Compound & Space group & System & Method & Remark & Result \\
\hline
Re₁₀C₃Sb₄ & I4/mmm & - & ML-r2SCAN meta-GGA & - & ωp,max 3.97 eV \\
SrAgSeF & P3 & Ag vacancy (VAg), in the growth limit that most favours this defect & ML-r2SCAN with HSE06 band edges & further charges may be stable & E_f(q = 0, EF = E_VBM) 0.79 eV \\
C₁₄H₁₄Cu₂I₂S₄ & P-1 & - & ML-r2SCAN+rVV10 & - & B 12 GPa \\
Ag2GaZn & Pmm2 & - & ML-r2SCAN meta-GGA & - & C33 135 GPa \\